Approximate values: calculated results with some random noise added.

Approximate HSE06 hybrid DFT | the interface of Si on Si0.75Ge0.25(001) (remark: the alloy is an ordered stand-in) | conduction band offset (Si less Si0.75Ge0.25) | about -0.05 eV
Q: What is the approximate r2SCAN meta-GGA upper bound on the migration barrier (in all three dimensions) for Mn migration by the interstitial mechanism in GeO2 (P42/mnm, rutile, charge +1, unpaired electrons: 4) (remark: At the lowest form or the saddle a carrier is only weakly bound, and spreads over much of the supercell)? A: 1.32 eV.
If you need the binding energy (positive if they attract) (N_O(+3) + Si_Hf(+1) → N_O–Si_Hf(+4)) for the (N(O)–Si(Hf)) defect complex in HfO2 (#29) (remark: N_O–Si_Hf(+4) has rearranged away from the named sites), approximate HSE06 hybrid DFT gives 3.01 eV.
Estimated binding energy (positive if they attract) (Sc_Mg(+1) + v_O(0) → Sc_Mg–v_O(+1)) for Sc on Mg's site next to a vacancy of O in MgO (Fm-3m) (approximate HSE06 hybrid DFT): 0.12 eV.
[approximate r2SCAN+rVV10 with HSE06 band edges] The valence offset (film less substrate) for a trigonal MgBe2N2(0001)/hexagonal ZnO(11-20) junction is about 1.70 eV.
Checked the approximate r2SCAN meta-GGA transition level above valence band (-1/-2) for the (C(O)–Y(Al)) defect complex in alpha-Al2O3 (remark: C_O–Y_Al(-2) has rearranged away from the named sites) and got 4.30 eV.
Within approximate r2SCAN meta-GGA, the lowest energy found relative to the nearest pair (charge 0, 4.75 Å apart) for the (F(O)–La(Hf)) defect complex in ferroelectric orthorhombic HfO2 comes to about 0.14 eV.
The approximate HSE06 hybrid DFT binding energy (positive if they attract) (F_O(+1) + N_O(0) → F_O–N_O(+1)) for the (F(O)–N(O)) defect complex in ZnO is about 0.4 eV.
Question: For Ca on Zr's site next to Y on Zr's site in monoclinic ZrO2 (P21/c) (remark: the host may rearrange around Ca_Zr–Y_Zr(-1)), what is the metastable transition level below conduction band (-1/-2) in approximate HSE06 hybrid DFT? Answer: about 3.1 eV.
With approximate HSE06 hybrid DFT, the migration barrier (along [0 0 1]) for diffusion of hafnium-site niobium via hafnium vacancies in HfO2 (#29, polar orthorhombic, charge state -3) (remark: The r2SCAN search in the smaller supercell gave a path whose top lies 0.3 eV above this path's highest saddle in that same cell) is about 2.4 eV.
Approximate HSE06 hybrid DFT partition energy (inside Ge less inside Si) for Ge on (001) Si with C substitution for either Ge or Si at the interface (1.69×10¹⁴/cm²): about 0.22 eV.
Modelling the Si-for-Al or Si-for-Ga substitution at the heterointerface of Al0.25Ga0.75As on (001)-oriented GaAs (0.78×10¹⁴/cm²) with approximate r2SCAN meta-GGA, one finds that the segregation energy (from the interior of Al0.25Ga0.75As) is about -0.04 eV.
With approximate HSE06 + spin-orbit coupling, the shift of the electron barrier for As_Si at the a-Ni0.50Si0.50/Si contact (plane 4, site 1, 4 Si neighbours, sample 1) is about -0.9 eV.
In the case of a-Ti0.50Si0.50/Si contact sample #6 with Si-site P in the film (site #1, neighbors 2 × Ti, 4 × Si), the segregation energy from the bulk from approximate r2SCAN (Ansatz, on VASP's structure) is -0.49 eV.
The entry for B in place of Ge or Si at the interface of Si0.5Ge0.5 on Ge(001) (1.55×10¹⁴ per cm²) (remark: the alloy is an ordered stand-in) records the approximate HSE06 hybrid DFT segregation energy (from the interior of Ge) as 0.00 eV.
In approximate HSE06 hybrid DFT, the migration barrier (in all three dimensions) associated with diffusion of magnesium-site aluminum via magnesium vacancies in MgO (charge state -1) is 2.20 eV.
The approximate r2SCAN+rVV10 result for the work of separation of a cubic PdCu3(111)/trigonal Ni2In3(10-10) junction is 3.01 J/m².
For S on O's site next to interstitial Cu in monoclinic HfO2 (P21/c) (remark: S_O–Cu_i(+6) may not be converged; a level of S_O–Cu_i may be missing), the approximate PBE0 transition level above valence band (+6/+4) is about 1.2 eV.
